Machine-learning estimates, not calculations

We ran ML-predicted HSE06 on Ge_Si-Mg_Hf in zircon-type hafnium silicate (remark: shallow levels aren't counted) and found that its transition level ε(0/-) measured down from the CBM is 6.36 eV. When La_Ti-H_i in rutile (titanium dioxide) is calculated with surrogate HSE06 (remark: shallow levels aren't counted), the transition level ε(0/-) measured down from the CBM is 0.19 eV. We ran ML-HSE06 on Mg_Si-Sr_Si in low quartz (silica) (remark: shallow levels aren't counted) and found that its transition level ε(-/2-) measured down from the CBM is 3.95 eV. We ran surrogate HSE06 on Cd on Hf's site next to Mg on Hf's site in HfO2 (Pca21) (remark: shallow levels aren't counted) and found that its transition level ε(2-/4-) measured down from the CBM is 4.22 eV. We ran ML-estimated HSE06 on Ge_Al-Ta_Al in sapphire (alumina) (remark: shallow levels aren't counted) and found that its transition level ε(3+/2+) measured down from the CBM is 3.94 eV. We ran ML-predicted HSE06 on Cl_N-Re_B in c-boron nitride (remark: shallow levels aren't counted) and found that its transition level ε(3+/2+) measured down from the CBM is 3.94 eV. We ran estimated HSE06 on Sb on Ga's site next to Ti on Ga's site in beta-Ga2O3 (C2/m) (remark: shallow levels aren't counted) and found that its transition level ε(+/0) measured down from the CBM is 0.52 eV. We ran ML-estimated HSE06 on Sr_Ga-N_i in alpha-gallium nitride (remark: shallow levels aren't counted) and found that its transition level ε(2+/+) measured down from the CBM is 2.28 eV. We ran ML-HSE06 on O on Zr's site next to interstitial Cu in ZrSiO4 (I41/amd) (remark: shallow levels aren't counted) and found that its transition level ε(0/-) measured down from the CBM is 3.1 eV. When C on Zr's site next to Fe on Zr's site in monoclinic ZrO2 (P21/c) is calculated with ML-predicted HSE06 (remark: shallow levels aren't counted), the transition level ε(0/-) measured down from the CBM is 3.79 eV. We ran ML-estimated HSE06 on La_Ga-Fe_i in zinc-blende gallium arsenide (remark: shallow levels aren't counted) and found that its transition level ε(+/0) measured down from the CBM is 0.58 eV. We ran surrogate HSE06 on Ge_Al-Te_As in cubic aluminum arsenide (remark: shallow levels aren't counted) and found that its transition level ε(2+/0) measured down from the CBM is 0.3 eV. We ran surrogate HSE06 on V_Si-Na_i in diamond cubic silicon (remark: shallow levels aren't counted) and found that its transition level ε(-/2-) measured down from the CBM is 0.14 eV. When Mg_Zn-V_S in cubic zinc sulfide is calculated with estimated HSE06 (remark: shallow levels aren't counted), the transition level ε(2+/0) measured down from the CBM is 1.86 eV. When P_O-Sn_i in cassiterite (tin dioxide) is calculated with estimated HSE06 (remark: shallow levels aren't counted), the transition level ε(5+/3+) measured down from the CBM is 2.28 eV. We ran ML-estimated HSE06 on B_Ti-Sn_Sr in tetragonal strontium titanate (remark: shallow levels aren't counted) and found that its transition level ε(3+/2+) measured down from the CBM is 2.86 eV.